Estimates, from a fitted model

ML-estimated band gap [eV]
MoS1.92Se0.08: 1.84
Sb2PdS6 (C2/m, #12): 1.05
KMg2N0.1Nb2.9O10: 3.66
InCd7S6Br5: 2.61
Eu5Br7: 2.16
CsSbBr4: 2.67
K2Mg3Sn2S8: 2.75
Eu2CoGe2S6O: 2.01
Fe0.75Mn0.25Te: 0.67
Sr5As4O15: 5.04
Sc0.15Rh0.85Se2: 0.67
Mg0.94Zr0.06H2: 3.77
KGa2H7: 6.02
Zn3Al2Si6O18: 7.42
Cs2SrSnS4: 3.26
Ge0.8Sn0.2V4S8: 0.35
Rb0.85Cs0.15HS: 4.23
Rb3B6H12IO4: 5.40
CdOF0.057Tm0.003: 2.72
K2Hg3Se4 (C2/c, #15): 1.89
Li0.1Ni0.9O: 3.82
C0.45Ga0.55I3: 2.59
Hg2Sb3Br (C2/c, #15): 1.00
Zr3Sc0.3Ni2.7Sb4: 0.32